Surrogate-model predictions for possibly hypothetical materials (not calculations)

Calculations on SrAcPbTaO6 [F-43m] with ML-r2SCAN meta-GGA yield an electron effective mass of 0.66 m0.